- Ge(111) contacted by NiZn: ML-DFT (r2SCAN) interface energy per unit area 0.64 J m⁻²
- In2V2YNdN6 [No. 160]: ML-DFT (r2SCAN) (remark: 4f levels left out) predicted band gap Eg 0.00 eV
- RbTaP2O8 [No. 12]: ML-DFT (r2SCAN) hole effective mass mp* 5.5 m_0
- CuNiSc2 [No. 38]: ML-DFT (r2SCAN) plasma frequency 4.23 eV